Estimates, from a fitted model

For each compound: ML-estimated work function [eV]; ML-estimated Debye temperature Θ_D [K]
La0.6Eu0.4B6 | 2.78 674
KCdC3S3N3 | 4.92 176
P5Mn2Sb5F | 4.65 333
Nd0.9Tb0.1P6 | 4.10 359
Dy2LaMg3 | 3.31 225
Hf2SnP | 4.12 264
InTeAs | 4.80 180
Co0.05Ni0.95 | 5.06 470
InSb0.25As0.75 | 4.59 233
Fe0.404Cd0.606Te | 4.69 165
manganese disilicide | 4.57 729
Cd2Si (Fm-3m, no. 225) | 4.35 271
Bi0.2Sb0.8Te2Tl | 4.77 162
Yb0.95Co0.05B6.2 | 3.65 561
Na2SrBi2WO8 | 4.45 296
Sc3Si5 | 4.19 587